Surrogate-model predictions

surrogate r2SCAN+rVV10 predicts that Cmcm YGe3(010) on P21/c Pt5Se4(001) has a work of separation of 2.5 J/m².
surrogate r2SCAN+rVV10 gives Pm-3m ZrIr3(111) on Pm-3m NdCd(111) a work of separation of 3.7 J/m².